Approximate values from a learned model for possibly hypothetical materials (not calculations):

Formula, Space group, Theory, Static relative permittivity
CdNiSi2O6, C2/c, "ML-r²SCAN+U, with HSE06's ε∞", 7.8
TlAg7Ga8O16, P2_1, ML-r2SCAN, 12.4
Ir2WO6, P4_2/mnm, ML-r²SCAN+U, 18.7
CsKWF6, P-1, ML-r²SCAN and HSE06, 6.08
AgPH2S4, P1, ML-HSEsol, 6.37
C6H7BrO3, P212121, ML-r2SCAN, 4.03
Na8AlO6, P6_3cm, "ML-r²SCAN+U, with HSE06's ε∞", 6.7
Mn3Ge4Rh2Se9O3, P-1, ML-r²SCAN and r²SCAN+rVV10, 15.3